Surrogate-model predictions for real and hypothetical materials (not first-principles results)

crystal; space group; system; method; ionisation energy [eV]
MoF4; Fdd2; (110) surface, from the bulk band edges; ML-HSE06; 8.36
Ag2Ni(SO4)2; P-1; (001) surface, from the bulk band edges; ML-r2SCAN; 6.53
PdTaBO6 (0 0 1); C2/c; from the bulk band edges; ML-HSE06; 8.52
ZnSnO2; Pnnm; (010) surface, from the bulk band edges; ML-HSE06; 5.79
MgAl4S7 (0 1 0); Pmn21; from the bulk band edges; ML-r2SCAN; 7.13
C35H33NO4S; P1; (001) surface, from the bulk band edges; ML-r2SCAN; 5.05
BiBO3 (0 0 1); Pnma; from the bulk band edges; ML-r2SCAN; 5.60
Hg2MnO4 (1 1 6); I41/acd; from the bulk band edges; ML-r2SCAN+U; 6.50